ML estimates (not calculations).

Compound	Symmetry	Case	Theory	Remark	Result
trigonal Mg1 Sr1 Te2	P3m1	Al_Mg defect	ML-DFT-HSE06	further charges may be stable	(1+/0) defect level above the top of the valence band 2.4 eV
Pnma SrCO3(001) on Fm-3m MgO(100), fit 2	-	-	ML-r2SCAN+rVV10	this method failed a lab check	work of separation 0.6 J m-2
orthorhombic Ca1 Si1 Sr1(001) surface	Pnma	from the bulk band edges	ML-DFT-r2SCAN	-	ionization energy 2.5 eV
cubic Al1 Co4 Hf1	F-43m	-	ML-DFT-r2SCAN	-	compression modulus 177 GPa
Y0.5Bi0.5Al0.25In0.75O3/Ba0.5Ca0.5Hf0.75Ge0.25O3 heterojunction, pseudomorphic on SrHfO3(001)	-	-	an ML model of a dielectric-dependent hybrid + SOC	this method failed a lab check	valence-band edge of Y0.5Bi0.5Al0.25In0.75O3 above that of Ba0.5Ca0.5Hf0.75Ge0.25O3 1.3 eV
monoclinic As1 S5 Sr6	C2/m	-	ML-DFT-r2SCAN	-	free-carrier plasma frequency 1.1 eV
Al3Ta/a-ZrO2	-	-	ML-DFT-r2SCAN	a learned potential made the glass; this method failed a lab check	metal gate effective work function 3.7 eV
CaClF	P4/nmm	interstitial H	an ML model of the study of a defect (r2SCAN+rVV10, against HSE06's band edges)	further charges may be stable	defect formation enthalpy at mid-gap E_F under the growth conditions most favourable to the defect 2.7 eV
monoclinic Ge2 N1	Cc	-	ML-r2SCANh	without LO-TO splitting	highest Γ-point phonon frequency 826 cm^-1
hexagonal Ba4 O9 Ta2	P6_3/m	Ga_Ta defect, Δμ at the growth limit of lowest defect ΔH_f	ML-r2SCAN with HSE06 band edges	further charges may be stable	formation energy with the Fermi level at midgap 0.3 eV
amorphous SiO2/HfO2 gate stack with PbO_x dipole layer	-	-	ML-DFT-r2SCAN	a learned potential made the glass; this method failed a lab check; the HfO2 is largely crystalline	threshold voltage shift -0.91 V
C30H22	P-1	neutral H vacancy, H-rich	ML-DFT-r2SCAN	-	formation energy E_f 1.9 eV
amorphous gallium-silicon-antimony (59 at.% Ga, 7 at.% Si and 34 at.% Sb)	-	-	ML-r2SCAN+D3	a learned potential made the glass	energy of formation (E_form) -0.2 eV/atom
rhombohedral O12 Te3 Tl2 U1	R-3m	-	ML-DFT-r2SCAN	-	predicted E_gap 0.3 eV
InAl2Sb3	P-43m	-	ML-r2SCAN+rVV10	-	predicted E_gap 1.2 eV
Ba2B10O17	P-1	neutral B vacancy, B-rich	ML-DFT-r2SCAN	-	formation energy E_f 9.4 eV
BaxPb1−xSnO3 (x = 0.5)/BaZrO3 heterojunction, pseudomorphic on PbSnO3(001)	-	-	an ML model of a dielectric-dependent hybrid + SOC	this method failed a lab check	conduction-band edge of BaZrO3 above that of Ba0.5Pb0.5SnO3 1.9 eV
crystalline Mo3WN4/a-ZrO2, with 4.5 O/nm² at the interface	-	-	ML-DFT-r2SCAN	a learned potential made the glass; this method failed a lab check	metal gate effective work function 4.8 eV
tetragonal Ge1 La1 N1 Ni1	P4/nmm	-	ML-DFT-r2SCAN	without LO-TO splitting	highest Γ-point phonon frequency 574 cm^-1
monoclinic Al2 Cl8 V1	C2/c	-	ML-r2SCAN+rVV10	-	hole effective mass 48 m_e
crystalline Ti3MoN4/a-HfO2	-	-	ML-DFT-r2SCAN	a learned potential made the glass; this method failed a lab check	metal gate effective work function 3.8 eV
NbAu2(10-10)/LaTaO4(001) interface	-	-	ML-r2SCAN+rVV10 with HSE06 band edges	this method failed a lab check	electron injection barrier 0.7 eV
tetragonal Ca3 Mn2 O12 Si3	I4_1/a	-	ML-r2SCAN+U+rVV10	-	heat of formation -3.0 eV/atom
monoclinic C15H22N2	P2_1	-	ML-DFT-HSE06	-	predicted E_gap 4.7 eV